Machine-learning estimates, not calculations

* Sr2Sn(100) with a NbTe2(20-1) overlayer: ML-predicted r²SCAN+rVV10 (remark: this method failed a lab check: work of separation) work of separation 1 J/m^2
* TiN(001)/berlinite-structured GaPO4(01−12) interface: ML-predicted r²SCAN+rVV10 (remark: this method failed a lab check: a work of adhesion's change between two substrates) work of separation 0.8 J/m^2